Estimated by a model fitted to DFT

Sr2Ge (100) (Pnma)/MgTi2O5 (110) (Cmcm) stack by ML-r2SCAN+rVV10 → W_sep 1.26 J m⁻²
NaO (10-10) (P-62m)/NaScO2 (10-14) (R-3m) stack by ML-r2SCAN+rVV10 → W_sep 1 J m⁻²
SrMg (110) (Pm-3m)/Ta (110) (Im-3m) stack by ML-r2SCAN+rVV10 → W_sep 2.2 J m⁻²
Co2FeAl (110) (Fm-3m)/PbF2 (110) (Fm-3m) stack by ML-r2SCAN+rVV10 (remark: this method failed a lab check: work of separation) → W_sep 1.09 J m⁻²
Na(110) on LiGaO2(010) (β-NaFeO2 structure) by ML-r2SCAN+rVV10 (remark: this method failed a lab check: a work of adhesion's change between two substrates) → W_sep 0.93 J m⁻²
Al (100) (Fm-3m)/MoO2 (001) (P4_2/mnm) stack by ML-r2SCAN+rVV10 → W_sep 1.94 J m⁻²
Co (100) (Fm-3m)/Cs2S3 (110) (Cmc2_1) stack by ML-r2SCAN+rVV10 (remark: this method failed a lab check: work of separation) → W_sep 1 J m⁻²
TaB2 (10-11) (P6/mmm)/MoP (10-11) (P-6m2) stack by ML-r2SCAN+rVV10 → W_sep 4.03 J m⁻²
PrMg2 (111) (Fd-3m)/TbHg (111) (Pm-3m) stack by ML-r2SCAN+rVV10 → W_sep 2.22 J m⁻²
Pm-3m VIr3(100) on Cmc21 SrBi2Ta2O9(100) by ML-r2SCAN+rVV10 (remark: this method failed a lab check: work of separation) → W_sep 3.68 J m⁻²
I-42d AgAlS2(110) on Fm-3m MnO(100) by ML-r2SCAN+rVV10 → W_sep 0.82 J m⁻²
ZrNi3 (0001) (P6_3/mmc)/ErAuSn (110) (F-43m) stack by ML-r2SCAN+rVV10 (remark: this method failed a lab check: work of separation) → W_sep 3.08 J m⁻²
P4/mmm Sr2Nb5O9(001) on Pbam Ru5Si3(010) by ML-r2SCAN+rVV10 → W_sep 1.98 J m⁻²
Im-3m W(100) on Fd-3m LaNi2(100) by ML-r2SCAN+rVV10 → W_sep 4.07 J m⁻²
Ba3SnO (110) (Pm-3m)/ScS (100) (Fm-3m) stack by ML-r2SCAN+rVV10 → W_sep 0.43 J m⁻²
Ta (111) (Im-3m)/RbLaO2 (10-14) (R-3m) stack by ML-r2SCAN+rVV10 (remark: this method failed a lab check: work of separation) → W_sep 1.64 J m⁻²
RbSmSe2 (10-14) (R-3m)/SrAl4O7 (001) (C2/c) stack by ML-r2SCAN+rVV10 → W_sep 0.87 J m⁻²
P63/mmc Ru(10-10) on Fd-3m NdPt2(100) by ML-r2SCAN+rVV10 → W_sep 3.97 J m⁻²
NbP (103) (I4_1md)/PtAl (110) (P2_13) stack by ML-r2SCAN+rVV10 → W_sep 2.5 J m⁻²
ScTe (10-13) (P6_3/mmc)/LiF (100) (Fm-3m) stack by ML-r2SCAN+rVV10 (remark: this method failed a lab check: work of separation) → W_sep 0.54 J m⁻²
I41/amd ThCl4(101) on I-42d AgInSe2(110) by ML-r2SCAN+rVV10 → W_sep 0.34 J m⁻²
Sc2C (0001) (P-3m1)/BaAg2 (011) (Imma) stack by ML-r2SCAN+rVV10 → W_sep 1.53 J m⁻²
Ag (111) (Fm-3m)/LaCuO2 (01-12) (R-3m) stack by ML-r2SCAN+rVV10 (remark: this method failed a lab check: work of separation) → W_sep 0.85 J m⁻²
Hf3Si2 (111) (P4/mbm)/Zr5Te4 (110) (I4/m) stack by ML-r2SCAN+rVV10 → W_sep 2.04 J m⁻²